orthorhombic CaBr₂(100)/tetragonal Ba₂CaWO₆(112) interface, fit 3 by ML-r2SCAN+rVV10 (remark: this method failed a lab check) => separation work 0.99 J/m²
monoclinic Pt₅Se₄(001)/trigonal Co₂AlSi₂(112̄0) interface by ML-r2SCAN+rVV10 (remark: this method failed a lab check) => separation work 1.82 J/m²
Pnma CuSbS2(001) on Pnma SnS(100) by ML-r2SCAN+rVV10 (remark: this method failed a lab check) => separation work 0.41 J/m²
orthorhombic VB(010)/orthorhombic NdBO₃(101) interface by ML-r2SCAN+rVV10 (remark: this method failed a lab check) => separation work 1.61 J/m²
cubic RbGeI₃(110)/cubic GaSb(110) interface by ML-r2SCAN+rVV10 (remark: this method failed a lab check) => separation work 0.34 J/m²
cubic Ti₂C(100)/monoclinic HfZrO₄(001) [ferroelectric hafnia (100)] interface by ML-r2SCAN+rVV10 (remark: this method failed a lab check) => separation work 2.79 J/m²
cubic KZnF₃(100)/cubic HfRu(110) interface by ML-r2SCAN+rVV10 (remark: this method failed a lab check) => separation work 2.01 J/m²
cubic BaF₂(110)/tetragonal CsN₃(100) interface by ML-r2SCAN+rVV10 (remark: this method failed a lab check) => separation work 0.45 J/m²
P21/c Ba3As14(010) on F-43m SiGe(110) by ML-r2SCAN+rVV10 (remark: this method failed a lab check) => separation work 1.11 J/m²
P63/mmc Ti(10-10) on I4/m Ba2CaWO6(001), fit 2 by ML-r2SCAN+rVV10 (remark: this method failed a lab check) => separation work 2.71 J/m²
cubic Sc₂O₃(100)/cubic La₂O₃(110) interface by ML-r2SCAN+rVV10 (remark: this method failed a lab check) => separation work 2.37 J/m²
cubic NiSi₂(110)/rhombohedral B₆O(101̄1) interface by ML-r2SCAN+rVV10 (remark: this method failed a lab check) => separation work 2.99 J/m²